{"compound": "La6RhAg5", "space_group": "Cmmm", "method": "ML-DFT (r2SCAN)", "reflectance at 550 nm [%]": 51.7}
{"compound": "cubic Tl2InPtO6", "space_group": "Fm-3m, no. 225", "method": "ML-DFT (r2SCAN)", "reflectance at 550 nm [%]": 21.8}
{"compound": "Hf2Al3Ga7CuRu16", "space_group": "R3m", "method": "ML-DFT (r2SCAN)", "reflectance at 550 nm [%]": 50.4}
{"compound": "orthorhombic CrNi3B2", "space_group": "Fmm2, no. 42", "method": "ML-DFT (r2SCAN)", "reflectance at 550 nm [%]": 55.7}
{"compound": "orthorhombic HfTiPd", "space_group": "Imma, no. 74", "method": "ML-DFT (r2SCAN)", "reflectance at 550 nm [%]": 59.7}
{"compound": "cubic MgRh4Ni", "space_group": "F-43m, no. 216", "method": "ML-DFT (r2SCAN)", "reflectance at 550 nm [%]": 72.4}
{"compound": "orthorhombic Sc3Ni3V", "space_group": "Cmcm, no. 63", "method": "ML-DFT (r2SCAN)", "reflectance at 550 nm [%]": 54.5}
{"compound": "rhombohedral Y2Pd6BGe", "space_group": "R-3m, no. 166", "method": "ML-DFT (r2SCAN)", "reflectance at 550 nm [%]": 51.4}